Predictions of a model fitted to DFT for real and hypothetical materials:

We ran ML-r2SCAN+rVV10 on P6/mmm NbB2(0001) on Fm-3m NaCl(100) (remark: this method failed a lab check) and found that its work of separation is 0.5 J/m². When P63/mmc WB2(0001) on R-3m Sb(0001) is calculated with ML-r2SCAN+rVV10 (remark: this method failed a lab check), the work of separation is 2.2 J/m².